Surrogate-model predictions

{"formula": "In2O3", "sg": "Ia-3", "case": "As migration by the interstitial mechanism, bixbyite, charge -1", "xc": "estimated r2SCAN", "migration barrier [eV]": 1.32}